La2Rh in Cmcm; ML-PBEsol; intrinsic resistivity at 300 K 71 micro-ohm cm
Hf3P4 in Pnma; ML-PBEsol; intrinsic resistivity at 300 K 50 micro-ohm cm
ScSnTe in P4/nmm; ML-PBEsol + spin-orbit coupling; intrinsic resistivity at 300 K 28.3 micro-ohm cm
CuGe2Hf in P4/nmm; ML-r²SCAN; intrinsic resistivity at 300 K 21.1 micro-ohm cm
Ag4Ca2Co2Y5 in P4/mmm; ML-r²SCAN; intrinsic resistivity at 300 K 38.0 micro-ohm cm
ScNiGe in Pnma; ML-r²SCAN; intrinsic resistivity at 300 K 32.9 micro-ohm cm
La8Al4Zn2InAu12 in P-3m1; ML-r²SCAN; intrinsic resistivity at 300 K 102 micro-ohm cm
ScMgGa4 in Immm; ML-r²SCAN; intrinsic resistivity at 300 K 19.1 micro-ohm cm
GeSr in Cmcm; ML-r²SCAN; intrinsic resistivity at 300 K 42.5 micro-ohm cm
Ge17Sc7Sm2 in Amm2; ML-r²SCAN; intrinsic resistivity at 300 K 39.9 micro-ohm cm
CMn2SmZr2 in I4/mmm; ML-r²SCAN; intrinsic resistivity at 300 K 88 micro-ohm cm
Ag4La5Pt in P4/mmm; ML-PBEsol; intrinsic resistivity at 300 K 40.1 micro-ohm cm
Mn4AlSiC2 in P-6m2; ML-r²SCAN; intrinsic resistivity at 300 K 38.9 micro-ohm cm
Nb3Sb2Te4Zr2 in F-43m; ML-PBEsol + spin-orbit coupling; intrinsic resistivity at 300 K 129 micro-ohm cm
Mg2NiSi in C2/m; ML-PBEsol + spin-orbit coupling; intrinsic resistivity at 300 K 16.9 micro-ohm cm
CCo2GeSc in Cmcm; ML-r²SCAN; intrinsic resistivity at 300 K 32.7 micro-ohm cm
In18MnPd7Sr3 in Fmm2; ML-PBEsol + spin-orbit coupling; intrinsic resistivity at 300 K 40.5 micro-ohm cm
Ca3Ge2Zn in Pnma; ML-r²SCAN; intrinsic resistivity at 300 K 125 micro-ohm cm
AlCuLi4Mn2 in Cmm2; ML-r²SCAN; intrinsic resistivity at 300 K 27.5 micro-ohm cm
VTa3 in R-3m; ML-PBEsol + spin-orbit coupling; intrinsic resistivity at 300 K 44.6 micro-ohm cm
MoNTa in P4/nmm; ML-r²SCAN; intrinsic resistivity at 300 K 11.9 micro-ohm cm
AgNiO2 in P6_3/mmc; ML-PBEsol; intrinsic resistivity at 300 K 34.7 micro-ohm cm
BaAl8InFe3PRu in P4/nmm; ML-r²SCAN; intrinsic resistivity at 300 K 40.5 micro-ohm cm
MgRu4Ta3 in Pmmm; ML-r²SCAN; intrinsic resistivity at 300 K 31.4 micro-ohm cm
AlB4C2Hf3Zr2 in C2; ML-PBEsol; intrinsic resistivity at 300 K 26.2 micro-ohm cm
N4VZr3 in Pm-3m; ML-r²SCAN; intrinsic resistivity at 300 K 35.0 micro-ohm cm
Bi2PdNi2 in Fmmm; ML-PBEsol + spin-orbit coupling; intrinsic resistivity at 300 K 30.1 micro-ohm cm
Be3Ni2Sn in I4/mmm; ML-r²SCAN; intrinsic resistivity at 300 K 15.4 micro-ohm cm
KYbTaSnO6 in R3m; ML-PBEsol; intrinsic resistivity at 300 K 52 micro-ohm cm
Ca3La4ZrMn12Pt4 in C2/m; ML-r²SCAN; intrinsic resistivity at 300 K 146 micro-ohm cm
HfSi in Fm-3m; ML-PBEsol + spin-orbit coupling; intrinsic resistivity at 300 K 19.3 micro-ohm cm
Au2BiSb3 in R-3; ML-r²SCAN; intrinsic resistivity at 300 K 32.5 micro-ohm cm